Machine-learning estimates, not calculations

When F migration by the interstitial mechanism in Sc2O3 (Ia-3) (bixbyite, charge -1) is calculated with ML-r2SCAN, the migration barrier is 1.72 eV.